Machine-learning estimates, not calculations

formula; case; functional; result
beta-Si3N4; Sn–H complex (Sn_Si–H_i); surrogate HSE06; Eb for neutral defects (energy released on pairing) 0.37 eV
monoclinic HfO2; vacancy-mediated C diffusion on the Hf sublattice, charge state -4; estimated r²SCAN; migration barrier 3.7 eV